Approximate values from a learned model (not first-principles results).

Fm-3m CrN(100) on Fm-3m Xe(111)
functional: ML-r²SCAN+rVV10 with HSE06 band edges
VBM of CrN relative to Xe: 3.64 eV

Nb7ScSbSe14 (C2/m)
functional: ML-r²SCAN+rVV10
modulus of rigidity: 34.0 GPa

Hf5Sc3As8 (R-3m), neutral As vacancy, As-rich conditions
functional: ML-DFT (r2SCAN)
E_f: 3.58 eV

amorphous Ga0.6Lu0.4O1.5 deposited on GaN
functional: ML-r²SCAN with hybrid band edges
remark: a learned potential made the glass; this method failed a lab check
CBM of Ga0.6Lu0.4O1.5 relative to GaN: 0.78 eV

VBa3P3O (Pnma), T = 300 K
functional: ML-r²SCAN+rVV10
lattice thermal conductivity κ_pure of isotopically pure material: 2.44 W/mK

Ta2NbRh3 (Pmma)
functional: ML-DFT (r2SCAN)
ħω_p: 5.14 eV

SrBa(SO4)2 (P-1), (1-11) surface
functional: ML-DFT (r2SCAN)
surface formation energy: 0.40 J/m2

(210) SnZnLi2S4 surface (Pmn21)
functional: ML-DFT (r2SCAN)
surface formation energy: 0.42 J/m2

(2-1-12) TcTlLiBr6 surface (P-31c)
functional: ML-r²SCAN+rVV10
ionization potential: 6.41 eV

I4/mmm In(110) on Fm-3m PbS(100)
functional: ML-r²SCAN+rVV10
remark: this method failed a lab check
work of separation: 0.57 J/m2

two-layer NiAsS slab
functional: ML-r²SCAN+rVV10
remark: this method failed a lab check
work of separation: 0.495 J/m2

TiPr4Si2O9F6 (Cmcm)
functional: ML-DFT (r2SCAN)
remark: without LO-TO splitting
highest Γ-point phonon frequency: 1014 1/cm

WSi2(110) contact to 1L Bi2Te3
functional: ML-r²SCAN+rVV10
ideal work of separation (unrelaxed): 1.29 J/m2

monolayer α-In2Se3 (octahedral In down) on Pd(100)
functional: ML-r²SCAN+rVV10
ideal work of separation (unrelaxed): 2.12 J/m2

Mn2GeP4O14 (C2/c)
functional: ML-hybrid DFT (HSE06)
estimated band gap: 4.69 eV

K2AcNpBi2O9 (P21/c), (001) surface, from the bulk band edges
functional: ML-DFT (r2SCAN)
ionization potential: 4.30 eV

Mg2Zr3TeS10 (C2/m)
functional: ML-DFT (r2SCAN)
remark: without LO-TO splitting
highest Γ-point phonon frequency: 373 1/cm

AgRuO5P (Pnna), Ag self-interstitial
functional: ML-r²SCAN+rVV10 with HSE06 band edges
remark: further charges may be stable
(0/-) defect level above the top of the valence band: 1.90 eV

cubic TiIr3(100) on top of sulvanite-type Cu3VSe4(100)
functional: ML-r²SCAN+rVV10
remark: this method failed a lab check
work of separation: 2.09 J/m2

MoNiIr (P63/mmc)
functional: ML-r²SCAN, from the Fermi surface
average plasma frequency ωp: 5.14 eV

ZnSnP2 (P-4m2), (001) surface
functional: ML-DFT (r2SCAN)
ionization potential: 5.11 eV

InP/AlGaAs (Al content 25%) heterojunction, pseudomorphic on AlAs(001)
functional: ML-HSE06 with spin–orbit coupling
remark: this method failed a lab check
CBM of Al0.25Ga0.75As relative to InP: 0.32 eV

melt-quenched amorphous Te0.62As0.28Sb0.1
functional: ML-r²SCAN+D3
remark: a learned potential made the glass
E_form: 0.09 eV/atom

A15 Nb3Au(100) on top of hexagonal Pt2Si3(10-10)
functional: ML-r²SCAN+rVV10
remark: this method failed a lab check
work of separation: 3.62 J/m2

monolayer antimonene on Mg(0001)
functional: ML-r²SCAN+rVV10 with HSE06 band edges
remark: this method failed a lab check
n-type barrier height: 0.67 eV

Ti4Ag2O9 (C2/m), substitutional H on the O site
functional: ML-hybrid DFT (HSE06)
remark: further charges may be stable
(+/0) defect level above the top of the valence band: 2.32 eV

Y5Fe2Ni (P3m1), (11-20) surface
functional: ML-DFT (r2SCAN)
work function: 3.01 eV

La0.5Bi0.5ScO3/YInO3 on BaTiO3(001)
functional: an ML model of a dielectric-dependent hybrid with spin–orbit coupling
remark: this method failed a lab check
VBM of La0.5Bi0.5ScO3 relative to YInO3: 0.72 eV

trigonal Si3N4(10-10) on top of cubic BaSnO3(100), coincidence cell 3
functional: ML-r²SCAN+rVV10 with HSE06 band edges
VBM of Si3N4 relative to BaSnO3: 1.40 eV

ordered Ba0.5Ca0.5PtSn (P-3m1)
functional: ML-DFT (r2SCAN)
modulus of rigidity: 22.9 GPa

Li2Nb2SeS3 (P3m1)
functional: ML-DFT (r2SCAN)
effective mass (holes): 0.68 m_e

Cu8Hf7In (P4/mmm)
functional: ML-DFT (r2SCAN)
estimated band gap: 0.00 eV